These notes report only estimates from a machine-learned model of what the named methods would give, not calculations or measurements. Some random noise has been added.

System: the nearest-neighbour pair of Cu at a site normally held by Si and interstitial O in SiGe, ordered as zinc blende (the real alloy is random); functional: ML-HSE06; neutral-pair binding energy (positive when the pair is more stable than its separate neutral parts): about 0.8 eV.
For a single Br atom replacing O next to the Mg-on-Cu substitution in Cu2O, the neutral-pair binding energy at the ML-HSE06 level of theory is 1.03 eV.
Note that the ML-r2SCAN interfacial segregation energy (energy at the preferred interface site, taking the semiconductor interior as zero) for Te at a site normally held by Si sitting between the amorphous Ga2O3 film and the Si(001) surface (remark: an idealized interface; a learned potential made the glass) is -1.3 eV.
The ML-HSE06 association energy (energy released on pairing, with all species neutral) for the nearest-neighbour configuration of interstitial Sc and an interstitial B atom in SiGe, ordered as zinc blende (the real alloy is random) is 2.2 eV.
According to ML-HSE06, the pair binding energy (energy of the isolated neutral defects minus that of the neutral pair) for an extra Mo atom between lattice sites paired with Ba occupying one W site at nearest-neighbour distance in bulk 2H-WS2 equals about 1.95 eV.
Method: ML-r2SCAN+rVV10; property: film-substrate work of separation (including relaxation, with the impurity remaining on the surface where it is more stable); structure: CuPd(110) on rutile-type RuO2(100) with 4.1 O atoms per square nanometre between them (remark: this method has passed no lab check, and failed one on pairs that react); value: about 1.86 J/m².
The table lists the ML-r2SCAN segregation energy for an extra Zr atom between lattice sites where Ta2C meets Si(001) (remark: an idealized interface) as -2.4 eV.
Property: neutral-pair binding energy; system: an extra Pt atom between lattice sites and substitutional Au side by side in Ge; ML-HSE06 value: 1.06 eV.
In this work, the association energy (energy released on pairing, with all species neutral) for substitutional Ti with substitutional B on the C site as its nearest neighbour in diamond at the ML-HSE06 level is about 1.36 eV.
Turning to the 1NN complex of a single F atom replacing Se with the Br-on-Se substitution in monolayer MoSe2 (remark: all defects neutral), the ML-HSE06 defect-pair binding energy amounts to 1.4 eV.
ML-r2SCAN+rVV10 predicts the work of separation for a film of Nb(110) on CrB-type NbB(111) with O at a dose of 5.7e14 cm^-2 at the interface (remark: this method has passed no lab check, and failed one on pairs that react) to be about 3.79 J/m².
What does ML-HSE06 give for the binding energy (separated minus paired, all defects neutral) of a pair of adjacent defects in wurtzite GaN comprising the La_Ga substitutional defect and the P-on-Ga substitution? 1.1 eV.
Within ML-HSE06, the pair binding energy for a pair of adjacent defects in SiGe comprising the S-on-Si substitution and a single Co atom replacing Si (remark: all defects neutral) comes to 2.0 eV.
